A fitted model's guesses for known or invented materials (not calculations):

According to ML-r2SCAN+rVV10 with HSE06 band edges, Co(0001) deposited on Li3PO4(110) (lithiophosphate type) has a Schottky barrier height for electrons of 4.71 eV.
At the ML-PBEsol level, Al4In3FePd3W6 (P-42m, tetragonal) shows a resistivity ρ at 300 K of 49 uOhm cm.
According to ML-r2SCAN+U on a learned potential's paths, Sr migration by the vacancy mechanism in Sr2CoSbO6 (C2/m) (charge: 2, path: the easiest) has a migration energy of 2.95 eV.
At the ML model of a dielectric-dependent hybrid with spin–orbit coupling level, the KTa0.5Nb0.5O3/AgSbO3 interface, pseudomorphic on K0.5Na0.5TaO3(001) (remark: this method failed a lab check) shows a hole barrier from the first layer into the second layer of -0.74 eV.
According to ML-r2SCAN+U, Rb2ZnPt2O6 (P2_1, monoclinic) has a CBM effective mass of 3.6 m0.
At the ML-HSE06 level, Sn3F8 (tritin octafluoride) (P2_1/c, monoclinic) shows an ion-clamped dielectric constant of 2.81.
According to ML-r2SCAN+rVV10, Hf2SbTe2 (P21/m) has a predicted band gap E_g of 0.00 eV.
According to ML-r2SCAN+rVV10, ordered Hg0.5Zn0.5Te (P-4m2, tetragonal) has an enthalpy of formation of -0.33 eV atom⁻¹.
According to ML-HSE06, Li4SrSb2 (R-3m) has an enthalpy of formation of -0.89 eV atom⁻¹.
According to ML-HSE06 with spin–orbit coupling, the In0.4375Al0.1875Ga0.375P/AlAsP (P fraction 0.5) interface, pseudomorphic on GaP(001) (remark: this method failed a lab check) has an electron barrier from the first layer into the second layer of -0.33 eV.
At the ML-r2SCAN+rVV10, quasi-harmonic to first order level, LaYMg6AsP4N (Cc, monoclinic) shows an average linear CTE at room temperature (r2SCAN) of 10.2 10⁻⁶/K.
According to ML-r²SCAN, Fe3Ni/a-ZrO2 (remark: a learned potential made the glass; this method failed a lab check) has an effective work function of the metal on the dielectric of 4.29 eV.
At the ML-r²SCAN level, Pt3Tc/a-HfSiO4 (remark: a learned potential made the glass; this method failed a lab check) shows an effective work function of the metal on the dielectric of 5.19 eV.
At the ML-HSE06 level, LiTlY2S4 (131) (Cmcm, orthorhombic) (from the bulk band edges) shows an E_vac − E_VBM of 5.38 eV.
According to ML-r²SCAN, CaInF5 (Immm) (at 300 K) has a κ_L (isotopically pure) of 2.50 W m-1 K-1.
At the ML-r2SCAN with HSE06's shift level, a-Al–P–Hf–O–N (21.6 at.% Al, 9.6 at.% P, 8.8 at.% Hf, 31.8 at.% O and 28.2 at.% N) (remark: a learned potential made the glass; this method failed a lab check) shows a predicted Tauc gap energy E_T of 4.21 eV.